According to ML-DFT-r2SCAN, ordered Ca$_{0.5}$Sr$_{0.5}$RhIn$_{2}$ (space group Amm2) has a transverse acoustic velocity of 1.97 km/s. At the ML-r²SCAN+U level, Mg2CoTaO6 (space group No. 12) shows a transverse acoustic velocity of 4.00 km/s. At the ML-DFT-r2SCAN level, Hf$_{2}$Rh$_{3}$Sn$_{2}$ (space group R3m) shows a transverse acoustic velocity of 2.23 km/s. According to ML-DFT-r2SCAN, Fe7Mg (space group Pm-3m) has a transverse acoustic velocity of 2.64 km/s. At the ML-r²SCAN+U level, Ca$_{3}$LaCu$_{4}$O$_{12}$ (space group P1) shows a transverse acoustic velocity of 3.18 km/s. At the ML-DFT-r2SCAN level, Zn$_{6}$Al$_{2}$CS (space group Fm$\bar{3}$m) shows a transverse acoustic velocity of 2.83 km/s. At the ML-DFT-r2SCAN level, Ga$_{4}$Zr$_{3}$O$_{12}$ (space group P4/nbm) shows a transverse acoustic velocity of 3.74 km/s. At the ML-DFT-r2SCAN level, Y$_{3}$Al$_{4}$VNi$_{4}$ (space group R3m) shows a transverse acoustic velocity of 2.88 km/s. At the ML-DFT-r2SCAN level, LaOs2 (space group P63/mmc) shows a transverse acoustic velocity of 1.37 km/s. At the ML-DFT-r2SCAN level, Nb$_{4}$AlNi$_{9}$GePC$_{2}$ (space group P$\bar{6}$m2) shows a transverse acoustic velocity of 3.39 km/s. According to ML-r²SCAN+rVV10, Mg$_{2}$Sb$_{3}$(BF$_{4}$)$_{4}$F$_{9}$ (space group P1) has a transverse acoustic velocity of 1.83 km/s. At the ML-DFT-r2SCAN level, Sr$_{4}$PdPt (space group P4/mmm) shows a transverse acoustic velocity of 1.57 km/s. According to ML-DFT-r2SCAN, SrPd$_{5}$As$_{2}$ (space group Immm) has a transverse acoustic velocity of 1.80 km/s. At the ML-DFT-r2SCAN level, RbNiPu$_{2}$S$_{4}$ (space group Cmcm) shows a transverse acoustic velocity of 2.09 km/s. According to ML-r²SCAN+rVV10, Au$_{2}$SeS$_{4}$ (space group P2$_{1}$/m) has a transverse acoustic velocity of 1.40 km/s. At the ML-DFT-r2SCAN level, SrMgSnIrRh (space group R$\bar{3}$m) shows a transverse acoustic velocity of 2.18 km/s. According to ML-DFT-r2SCAN, VAlGe (space group Cmcm) has a transverse acoustic velocity of 4.00 km/s. At the ML-DFT-r2SCAN level, Na$_{2}$Cu$_{3}$(SeO$_{3}$)$_{4}$ (space group P$\bar{1}$) shows a transverse acoustic velocity of 2.16 km/s. According to ML-DFT-r2SCAN, Ge$_{5}$O(AsO$_{4}$)$_{6}$ (space group R$\bar{3}$) has a transverse acoustic velocity of 3.28 km/s. At the ML-DFT-r2SCAN level, La4Ga13FePd20 (space group P-3m1) shows a transverse acoustic velocity of 1.94 km/s. At the ML-DFT-r2SCAN level, La$_{4}$Al$_{15}$ZnIrPt$_{3}$ (space group P$\bar{4}$m2) shows a transverse acoustic velocity of 2.78 km/s. At the ML-DFT-r2SCAN level, Y$_{3}$GaSi$_{3}$ (space group Pmma) shows a transverse acoustic velocity of 3.60 km/s. At the ML-DFT-r2SCAN level, Ta$_{2}$TiIr$_{3}$ (space group Immm) shows a transverse acoustic velocity of 2.48 km/s. According to ML-DFT-r2SCAN, strontium tetraphosphate (space group P$\bar{1}$) has a transverse acoustic velocity of 2.88 km/s. At the ML-r²SCAN+rVV10 level, Sc$_{3}$In$_{5}$S$_{12}$ (space group Ia$\bar{3}$d) shows a transverse acoustic velocity of 2.31 km/s. According to ML-DFT-r2SCAN, GdNb$_{3}$(PO$_{4}$)$_{6}$ (space group R3) has a transverse acoustic velocity of 3.40 km/s. At the ML-DFT-r2SCAN level, Y$_{7}$Ni$_{2}$Te$_{2}$ (space group Imm2) shows a transverse acoustic velocity of 2.38 km/s. At the ML-r²SCAN+rVV10 level, Al$_{4}$SiSe$_{7}$ (space group P$\bar{3}$m1) shows a transverse acoustic velocity of 2.08 km/s. At the ML-DFT-r2SCAN level, ordered Hf$_{0.5}$Ti$_{0.5}$Co$_{2}$SnO$_{6}$ (space group P1) shows a transverse acoustic velocity of 3.41 km/s. According to ML-DFT-r2SCAN, Mg2PtInS6 (space group R3) has a transverse acoustic velocity of 2.45 km/s. According to ML-DFT-r2SCAN, Pd$_{2}$ZnIn (space group Pmmn) has a transverse acoustic velocity of 1.73 km/s. At the ML-r²SCAN+U level, MgSrO$_{4}$ (space group P2$_{1}$/c) shows a transverse acoustic velocity of 3.42 km/s.